Calculated results with some random noise added

| Compound | Space group | Case | Theory | Result |
|---|---|---|---|---|
| monoclinic HfO2 | P21/c | nearest-neighbour pair of one S atom in place of a host O atom and the Ba_Hf substitutional defect | approximate HSE06 | 0/-2 thermodynamic level (from VBM) 2.57 eV |
| A-type La2O3 | - | complex of F substituting for O and a missing O atom | approximate HSE06 | transition level below conduction band (+2/+1) 1.43 eV |